Compound  Symmetry  System  Theory  Result
P63/mmc WS2 (0001) on a P-3m1 Ag2BaS2 (10-11) substrate, coincidence cell 2  -  -  ML-r²SCAN+rVV10  d_min (film–substrate) 2.9 Å
La2PdH2  C2/m  -  ML-DFT (r2SCAN)  total DOS at the Fermi energy calculated with SOC 0.51 per eV per atom
HfNiPt6  P4/mmm, tetragonal  -  ML-DFT (r2SCAN)  lowest energy among non-FM spin configurations, referenced to FM -6 meV per magnetic atom
Li6Zr2O7  C2/c, monoclinic  at 300 K  ML-DFT (r2SCAN)  50% thermal conductivity accumulation frequency 66 cm⁻¹
Yb2CuSi3  P6/mmm  -  ML-DFT (r2SCAN)  light transmittance τv of a 10 nm layer 29 %
Zr2Al8SiC9  P212121  -  ML-DFT (r2SCAN)  S-wave velocity VS 5.9 km/s
MgInAlTe2Se2  P1, triclinic  -  ML-r²SCAN+rVV10 and r²SCAN  polaron-renormalized hole effective mass 0.8 m0
RaGa2GeS6  P1, triclinic  -  ML-hybrid DFT (HSE06)  predicted direct gap Eg^dir 3.8 eV